Crystal & Space group & Theory & Result \\
\hline
AgGaSnP2S & Pca2_1 & ML-HSE06 & estimated smallest direct band-gap energy Eg,dir 1.29 eV \\
Sr2InAsO6 & P21/c & ML-r²SCAN & E_form (SOC) -2.31 eV atom⁻¹ \\
Zr5Co2Si6 & R-3m & ML-r²SCAN & real part of the dielectric function at 633 nm 3.8 \\
LaRhAsO & P4/nmm & ML-r²SCAN & mass density 7.56 g/cm³ \\
BaGe2NbN5 & P2_1/c & ML-r2SCAN+rVV10 & AU 0.83 \\
Mn5Co6Ru & P2/m & ML-r²SCAN & ε2^inter(0.5 eV) 70 \\
LiHgCrF6 & P-31c & ML-r2SCAN+U & splitting between the lowest CB and the next like-spin CB 0.51 eV \\
Ce2ThS5 & Pnma & ML-r²SCAN & effective electron mass in the c direction 1.66 m0 \\